ML-r²SCAN+U predicts that WMn2CdO6 (P-1, triclinic) has a bulk modulus K of 122 GPa.
ML-r²SCAN+rVV10 gives MgRb2Br3Cl (Pca2_1, orthorhombic) a bulk modulus K of 19.4 GPa.
ML-r²SCAN+U predicts that Ca6K3CO13 (R3m, rhombohedral) has a bulk modulus K of 65 GPa.
ML-r²SCAN+rVV10 gives BeTe3 (Im-3m, cubic) a bulk modulus K of 57 GPa.
ML-r²SCAN+rVV10 predicts that Nb3TeCl7 (P-3m1, trigonal) has a bulk modulus K of 28.6 GPa.
ML-r2SCAN meta-GGA predicts that Zn2Lu3Y (P6/mmm, hexagonal) has a bulk modulus K of 59 GPa.
ML-r2SCAN meta-GGA predicts that AlPd7 (I4/mmm) has a bulk modulus K of 182 GPa.
ML-r²SCAN+U predicts that synchysite-(Ce) (CaCeC2O6F) has a bulk modulus K of 91 GPa.